Estimates, from a fitted model

For each compound: ML-estimated formation enthalpy [eV/at.]; ML-estimated bulk modulus B [GPa]
In2C2O7: -1.7, 108
Li1 Na2 S2: -1.2, 31.4
Cl1 H1 O4: -0.26, 12.3
Cd2SiS4: -0.8, 47.4
F2 Sb1: -2.0, 26.8
K4 Te14 Zr3: -0.9, 25.1
H3 O9 P3 Rh2: -1.7, 32.9
Ba1 Ga2 O4: -2.6, 82
S7 Ta4: -1.2, 66
C1 Sn1: 0.49, 139
Ge1 Sb6 Se10 [R-3m]: -0.26, 43.5
P2 V1 Zr1: -1.2, 147
Na1 O4 W1: -2.2, 42.7
Fe1 Sn6: -0.03, 63
LiRbTe: -1.2, 19.0
TlO: -0.78, 59